All results below come from a machine-learned surrogate that estimates what the named method would give; none is a calculation or measurement. Some random noise has been added.

The interfacial work of separation (both surfaces relaxed, impurity retained by the one that binds it more strongly) for the platinum(001)-on-Pd-ended PdCoO2(0001) interface carrying N at 6.1 atoms per nm² (remark: this method has passed no lab check, and failed one on pairs that react), according to estimated r2SCAN+rVV10, is 3.4 J m-2.
Estimated work of separation (relaxed, with the impurity staying on whichever surface gives the lower energy) for Ti-ended Ti2AlC(0001) coated with calcium(111), with 13.5 atoms of S per square nanometre at the boundary (remark: not checked against measurements) (estimated r2SCAN): about 2.8 J m-2.
Question: For the interface between titanium nitride (001) and ε-TaN-structured tantalum nitride (10-11) containing 3.6 atoms/nm² of F (remark: not checked against measurements), what is the relaxed interfacial work of separation in estimated r2SCAN? Answer: 0.4 J m-2.
In estimated r2SCAN+rVV10, the work of separation after relaxation associated with rhodium(001) in contact with lanthanum phosphate (010) across an interface containing 10.4 S atoms per square nanometre (remark: this method failed a lab check: a work of adhesion's change between two substrates) is 0.6 J m-2.
For silver(111) on α-cristobalite-structured silica(001) with H at 4.9 atoms per nm² between them (remark: not checked against measurements), the estimated r2SCAN impurity-modified work of separation is 0.1 J m-2.
The estimated r2SCAN+rVV10 data give the relaxed film-substrate work of separation for hafnium disilicide (111) covered first with O at a dose of 4.4e14 cm^-2 and then with aluminum(111) (remark: this method has passed no lab check, and failed one on pairs that react) as 1.8 J m-2.
Estimated r2SCAN+rVV10 | CuPd(110) on Sr-ended SrVO3(001) with 13.7 atoms/nm² of S between them (remark: this method has passed no lab check, and failed one on pairs that react) | relaxed film-substrate work of separation | 1.10 J m-2
[estimated r2SCAN+rVV10] The film-substrate work of separation (including relaxation, with the impurity remaining on the surface where it is more stable) for the niobium(110)-on-hafnium disilicide (111) interface carrying N at an areal density of 13.2 nm^-2 (remark: this method has passed no lab check, and failed one on pairs that react) is 1.5 J m-2.
Estimated relaxed work of separation for cadmium(0001) bonded to lanthanum oxybromide (001) with 2.3 atoms/nm² of Cl in between (remark: this method failed a lab check: a work of adhesion's change between two substrates) (estimated r2SCAN+rVV10): 0.3 J m-2.
The short answer is that the estimated r2SCAN interfacial work of separation (both surfaces relaxed, impurity retained by the one that binds it more strongly) for a film of gallium(010) on tantalum monoboride (111) with a sheet density of 9.8e14 Ti atoms per cm² at the interface (remark: not checked against measurements) is 4.0 J m-2.
For CuPd(110) on tetragonal zirconia-structured hafnium oxide (101) with S impurities at 8.9e14 cm⁻² between them (remark: this method failed a lab check: a work of adhesion's change between two substrates), the work of separation (relaxed, with the impurity staying on whichever surface gives the lower energy) expected from estimated r2SCAN+rVV10 is 0.5 J m-2.
We report the estimated r2SCAN interfacial work of separation (both surfaces relaxed, impurity retained by the one that binds it more strongly) for an interface holding 7.3 atoms of C per square nanometre between zinc(0001) and niobium monoboride (111) (remark: not checked against measurements) as 1.2 J m-2.
